Properties predicted by machine learning for known or invented materials

When Imma Ca3GeO(001) on Pnma Sb2S3(100) is calculated with ML-r²SCAN+rVV10 with HSE06 band edges, the Ev(Ca3GeO) - Ev(Sb2S3) is 1.70 eV. When Cu2CdGeTe4(001)/MgTe(11-20) is calculated with ML-r²SCAN+rVV10 with HSE06 band edges, the Ev(Cu2CdGeTe4) - Ev(MgTe) is 1.12 eV. When HgI2(001)/In2O3(110) is calculated with ML-r²SCAN+rVV10 with HSE06 band edges, the Ev(HgI2) - Ev(In2O3) is 0.44 eV. We ran ML-r²SCAN+rVV10 with HSE06 band edges on orthorhombic CaSnO3(001)/GaSb(111)A and found that its Ev(CaSnO3) - Ev(GaSb) is -3.76 eV. When SnO2(110)/AlInAs2(100) [zincblende (110)] is calculated with ML-r²SCAN+rVV10 with HSE06 band edges, the Ev(SnO2) - Ev(AlInAs2) is -2.77 eV. We ran ML-r²SCAN+rVV10 with HSE06 band edges on I-43m Ca4Al6O13(100) on P21/c Ca3WO6(001) and found that its Ev(Ca4Al6O13) - Ev(Ca3WO6) is -0.19 eV. We ran ML-r²SCAN+rVV10 with HSE06 band edges on InGaN2(010) [wurtzite (10-10)]/Si(111) and found that its Ev(InGaN2) - Ev(Si) is -1.05 eV. We ran ML-r²SCAN+rVV10 with HSE06 band edges on SrSe(100)/TbNiSb(110) (remark: 4f levels left out) and found that its Ev(SrSe) - Ev(TbNiSb) is -2.17 eV.